largely disordered SrW on amorphous HfO2 / ML-r²SCAN (remark: a learned potential made the glass; this method failed a lab check) / effective work function of the metal on the dielectric 3.30 eV